Estimates for ideal, clean interfaces

When the Pt(100)/TaB(111) interface is calculated with ML-r2SCAN+rVV10, the work of separation is 5.68 J/m².

We ran ML-r2SCAN+rVV10 on the SiC2N4(111)/TeO3(0001) interface and found that its work of separation is 1.59 J/m².

We ran ML-r2SCAN+rVV10 on the Sb2Te2Se(0001)/SnS2(0001) interface and found that its work of separation is 0.24 J/m².

We ran ML-r2SCAN+rVV10 on I4/mcm Mo2B(101) on I4/mmm NbPd3(101) and found that its work of separation is 5.38 J/m².